According to ML-r²SCAN, the (107) surface of Li8Ag (I4/mmm) has a work function of 3.06 eV.